- ZnSn(BO3)2 in R-3, no. 148: ML-r2SCAN+U electron effective mass 0.49 electron masses
- Cs2KInCl6 in Fm-3m, no. 225: ML-r2SCAN+rVV10 electron effective mass 0.56 electron masses
- CrSi4O10 in Pbcm, no. 57: ML-r2SCAN+U electron effective mass 30 electron masses
- NaGa2P2 in C2/m, no. 12: ML-r2SCAN electron effective mass 0.37 electron masses
- Gd2Mn(SiO3)4 in P21/c, no. 14: ML-r2SCAN electron effective mass 14.7 electron masses
- LiMg4O8 in C2/m: ML-r2SCAN+U electron effective mass 5.7 electron masses
- CeThO4 in Pmmn, no. 59: ML-r2SCAN electron effective mass 11.2 electron masses
- Rb6Na4V3Se9S2 in Cm, no. 8: ML-r2SCAN+rVV10 electron effective mass 6.8 electron masses
- NaInY4O8 in F-43m: ML-r2SCAN electron effective mass 0.47 electron masses
- C14H16N2O8Zn in P-1, no. 2: ML-r2SCAN+rVV10 electron effective mass 6.9 electron masses
- Zn3(PO4)2 in R-3m: ML-r2SCAN electron effective mass 0.39 electron masses
- Rb2Ba2O3 in I213, no. 199: ML-r2SCAN electron effective mass 0.48 electron masses